Estimated by a model fitted to DFT

* β-Si3N4, first-neighbour pair formed by one Ag atom in place of a host Si atom and one Ga atom in place of a host Si atom: ML-estimated HSE06 association energy for Ag_Si(-2) + Ga_Si(-1) → Ag_Si–Ga_Si(-3) -0.89 eV
* 4H-SiC (P63mc), Zn-on-C substitution directly beside one Li atom in an interstitial position: ML-estimated HSE06 reaction energy gain for Zn_C(+1) + Li_i(+1) → Zn_C–Li_i(+2) 0.36 eV
* β-Ga2O3 (C2/m), single Be interstitial immediately neighbouring substitutional Be on the Ga site: surrogate HSE06 binding energy with the Fermi level at the conduction band's bottom 1.56 eV
* α-quartz SiO2, Si monovacancy and the Zn_Si substitutional defect on neighbouring sites: surrogate HSE06 binding energy (positive if they attract) (Zn_Si(-2) + v_Si(-2) → Zn_Si–v_Si(-4)) -1.33 eV
* bixbyite In2O3, vacancy of O next to interstitial K: ML-predicted HSE06 binding energy for v_O(+1) + K_i(+1) + e⁻ → v_O–K_i(+1) -0.03 eV
* rock-salt MgO, interstitial Na next to interstitial Ni: surrogate HSE06 pair binding energy (Na_i(+1) + Ni_i(0) + e⁻ → Na_i–Ni_i(0)) 0.26 eV
* α-Al2O3, Cl at a site normally held by O and the Ta_Al substitutional defect side by side: ML-predicted HSE06 neutral complex dissociation energy 1.91 eV
* rutile GeO2 (P42/mnm), Mn on Ge's site next to interstitial Cr: surrogate HSE06 binding energy (positive if they attract) (Mn_Ge(-1) + Cr_i(+2) → Mn_Ge–Cr_i(+1)) 1.83 eV
* zinc-blende ZnS (F-43m), Nb on Zn's site next to interstitial vanadium (V, which isn't a vacancy): ML-predicted hybrid DFT (HSE06) E_bind for Nb_Zn^{•} + vanadium_i^{•} → (Nb_Zn–vanadium_i)^{••} (> 0 is attractive) -0.12 eV
* SiGe, ordered as zinc blende (the real alloy is random), Li_i interstitial beside Be in place of one Si atom: surrogate HSE06 binding energy of the complex formed via Be_Si(-2) + Li_i(+1) → Be_Si–Li_i(-1) 0.83 eV
* monoclinic HfO2, Na atom at an interstitial site beside a Cu interstitial: ML-predicted HSE06 association energy for Cu_i(-1) + Na_i(0) → Cu_i–Na_i(-1) 0.48 eV
* hexagonal La2O3 (P-3m1), Si_La substitutional defect as a nearest neighbour of Na at an interstitial site: surrogate HSE06 stabilization energy of the pair in Si_La(-1) + Na_i(+1) → Si_La–Na_i(0) 0.63 eV